Surrogate-model predictions

crystal & space group & case & theory & migration barrier [eV] \\
\hline
GaAs & F-43m & C migration by the interstitial mechanism, zinc-blende, charge -1 & estimated r2SCAN & 0.94 \\
wurtzite gallium mononitride & - & interstitial zirconium diffusion, q=+2 & surrogate r2SCAN & 1.7 \\